Surrogate-model predictions for known or invented materials (not calculations):

According to ML-r2SCAN+U shifted to the HSE06 gap, rhombohedral Si2CO2 (R3m, no. 160) has a n (E ∥ c, λ = 589 nm) of 1.88. At the ML-r2SCAN+rVV10 shifted to the HSE06 gap level, monoclinic Nb3Na2Cl9 (C2/m, no. 12) shows a n (E ∥ c, λ = 589 nm) of 2.13. According to ML-r2SCAN+U+rVV10 shifted to the HSE06 gap, trigonal VSnCrCl6 (P312, no. 149) has a n (E ∥ c, λ = 589 nm) of 2.17. According to ML-r2SCAN+U shifted to the HSE06 gap, orthorhombic AlGaMnO4 (Cmcm, no. 63) has a n (E ∥ c, λ = 589 nm) of 1.84. According to ML-r2SCAN shifted to the HSE06 gap, orthorhombic ScMgKF6 (Imma, no. 74) has a n (E ∥ c, λ = 589 nm) of 1.40. According to ML-r2SCAN shifted to the HSE06 gap with spin–orbit coupling, trigonal ScTlGeCl6 (P312, no. 149) has a n (E ∥ c, λ = 589 nm) of 1.99. At the ML-r2SCAN shifted to the HSE06 gap level, rhombohedral SnLa2MnO6 (R3, no. 146) shows a n (E ∥ c, λ = 589 nm) of 2.06. At the ML-r2SCAN shifted to the HSE06 gap level, orthorhombic NbCa2N3 (Cmcm, no. 63) shows a n (E ∥ c, λ = 589 nm) of 2.79.